A fitted model's guesses for materials that may not exist.

ML-r²SCAN+rVV10 run on HgCd5Te2Se4 in C2, no. 5 finished: static permittivity = 12.2
ML-r²SCANh run on KRbBe3Te4 in I-42d, no. 122 finished: static permittivity = 8.5